These calculated values have been blurred a little, so none is exact

With approximate HSE06, we obtain for the 1NN complex of B occupying one C site with one S atom in place of a host C atom in 4H-SiC in P63mc a binding energy (positive if they attract) (B_C(-1) + S_C(0) → B_C–S_C(-1)) of 0.47 eV.